About these data: all values are estimated by a machine-learned model of the named method and are neither calculated nor measured. Some random noise has been added.

Turning to an extra vanadium atom between lattice sites sitting between the HfGe (FeB type) film and the Si(110) surface (remark: an idealized interface), the estimated DFT (r2SCAN) segregation energy (minimum dopant energy over interface sites minus its energy within the semiconductor) amounts to about -2.47 eV.
If you need the interfacial segregation energy (energy at the preferred interface site, taking the semiconductor interior as zero) for Ta at an interstitial site at the interface of Hf$_2$Cu on Si(110) (remark: an idealized interface), estimated DFT (r2SCAN) gives -2.2 eV.
For the Se-on-Si substitution at the boundary between Si(111) and a film of LaGe (remark: an idealized interface), the estimated DFT (r2SCAN) segregation energy (dopant energy at the best interface site minus that inside the semiconductor) is -3.13 eV.
Estimated r2SCAN+rVV10 relaxed work of adhesion for the Ir(111)/Si$_3$N$_4$(0001) (α-silicon nitride structure) stack with C at a coverage of 0.56 ML between the layers (remark: this method failed its lab check): 2.0 J/m^2.
Going by estimated hybrid DFT (HSE06), the binding energy (positive if they attract) (between neutral defects) for a pair made of interstitial hafnium and interstitial sulfur in cubic indium sesquioxide should be 2.91 eV.
Here the neutral-interstitial binding energy for an interstitial Al atom held at a monovacancy with two Sn substituted in its first shell in silicon-I is given by estimated hybrid DFT (HSE06) as 4.1 eV.
The estimated DFT (r2SCAN) bulk-to-interface transfer energy (dopant energy at the best interface site minus that in the semiconductor) for the Mo$_3$Ge (A15)/Ge(110) interface with substitutional Al on the Ge site (remark: an idealized interface) is about -0.3 eV.
The interface segregation energy (referenced to the dopant inside the semiconductor, negative if the best interface site attracts it) for interstitial Pt at the interface between Ni and Si(001) (remark: an idealized interface), according to estimated DFT (r2SCAN), is about -2.3 eV.
For the binding energy (positive if they attract) (between neutral defects) of the W-vacancy pair (WHf–VHf) in hafnon (HfSiO4), estimated hybrid DFT (HSE06) yields 4.17 eV.
The table lists the estimated r2SCAN+rVV10 relaxed separation work (lower of the values for leaving the impurity on the film or on the substrate) for Pt(001) on RuO$_2$(110) (rutile structure) with 7.1 atoms/nm² of H between them (remark: this method has passed no lab check, and failed one on pairs that react) as about 1.6 J/m^2.
Question: For the Ag(111)/Ta$_3$N$_5$(110) (pseudobrookite structure) interface with N at 0.62 monolayer coverage (remark: not checked against measurements), what is the relaxed adhesion energy (work per area to split the interface, minimized over which surface keeps the impurity) in estimated DFT (r2SCAN)? Answer: 0.06 J/m^2.
In estimated DFT (r2SCAN), the energy of segregation (dopant at the optimal interface site minus dopant in the semiconductor) associated with a single N interstitial at the boundary between Si(001) and a film of Y$_2$In (remark: an idealized interface) is -3.3 eV.
For the relaxed adhesion energy (work per area to split the interface, minimized over which surface keeps the impurity) for Cu(111)/NiGe(011) (MnP structure) with O at an areal density of 4.2 nm^-2 between film and substrate (remark: this method has passed no lab check, and failed one on pairs that react), the estimated r2SCAN+rVV10 value is about 2.07 J/m^2.
The short answer is that the estimated hybrid DFT (HSE06) pairing energy (energy cost of separating the pair) for neutral pair from neutral constituents for a cadmium–scandium defect pair (Cd_Ge–Sc_Ge) in zinc-blende SiGe (ordered mixed crystal) is about 0.8 eV.
Estimated hybrid DFT (HSE06) predicts the binding energy (positive if they attract) (between neutral defects) for the F-Ba pair (F_i–Ba_Mg) in MgO to be 1.4 eV.
In the estimated hybrid DFT (HSE06) description of a vanadium-for-Si substitution complexed with a Sc-for-Si substitution in zinc-blende Si0.5Ge0.5 (ordered alloy), the pair binding energy (neutral pair from neutral constituents, isolated defects minus complex) is about 1.21 eV.
The estimated DFT (r2SCAN) result for the interfacial segregation energy (energy at the preferred interface site, taking the semiconductor interior as zero) of Ni$_3$Ge on Ge(110) with the Pt_i defect at the interface (remark: an idealized interface) is -2.1 eV.
